Surrogate-model predictions for real and hypothetical materials

Crystal  Space group  Case  Functional  Surface energy [J/m2]
InFeS3  P63/mmc  (10-11) face  ML-r²SCAN+U  0.4